Estimated by a model fitted to DFT

crystal	theory	remark	work of separation W_sep [J m⁻²]
MoSi2(110) (I4/mmm) on top of Na2O(111) (Fm-3m)	surrogate r2SCAN+rVV10	this method failed a lab check: work of separation	0.59
Pt3Si(11-1) (C2/m) on top of MnAs(10-10) (P6_3/mmc)	surrogate r2SCAN+rVV10	-	2.29